{"formula": "monoclinic Ba7Y3Si4(20-1) surface", "sg": "C2/m", "xc": "ML-DFT-r2SCAN", "E_ads(O) from r2SCAN [eV]": -3.08}
{"formula": "CaLa2Al4SiO12", "sg": "I41/acd", "xc": "ML-DFT-r2SCAN", "estimated VBM–CBM gap [eV]": 4.74}
{"formula": "orthorhombic Ti2GeMn3(101) surface", "sg": "C222_1", "xc": "ML-DFT-r2SCAN", "E_surf [J/m^2]": 1.85}
{"formula": "monoclinic WCrZn2O6", "sg": "P2_1/c", "xc": "ML-r²SCAN+U", "ΔEf [eV atom⁻¹]": -1.98}
{"formula": "tetragonal CdY2Ge3O10", "sg": "I-4m2", "xc": "ML-DFT-r2SCAN", "conduction-band effective mass [mₑ]": 0.39}
{"formula": "ZnS(110) covered by RhGe", "xc": "ML-DFT-r2SCAN", "interfacial energy γ [J/m^2]": 1.38}
{"formula": "yttrium strontium silicon oxide glass (Sr/(Y+Sr+Si) = 0.3, Si/(Y+Sr+Si) = 0.09)", "xc": "an ML model of a learned potential", "mass per unit volume [g/cm³]": 4.58}
{"formula": "SrCdOS", "sg": "R3m", "xc": "ML-HSE06+D3", "estimated VBM–CBM gap [eV]": 2.95}
{"formula": "rhombohedral Zn15Ba2Li2(01-18) surface", "sg": "R-3m", "xc": "ML-DFT-r2SCAN", "E_surf [J/m^2]": 0.78}
{"formula": "bilayer InSeBr", "xc": "ML-r²SCAN+rVV10", "remark": "this method failed a lab check", "work of separation [J/m^2]": 0.204}
{"formula": "orthorhombic Ga5Ru4Ti", "sg": "Cmmm", "xc": "ML-DFT-r2SCAN", "estimated VBM–CBM gap [eV]": 0.00}
{"formula": "junction between La0.5Bi0.5GaO3 and AgNbO3 on SrTiO3(001)", "xc": "an ML model of a dielectric-dependent hybrid + spin-orbit coupling", "remark": "this method failed a lab check", "conduction band step from La0.5Bi0.5GaO3 to AgNbO3 [eV]": -1.70}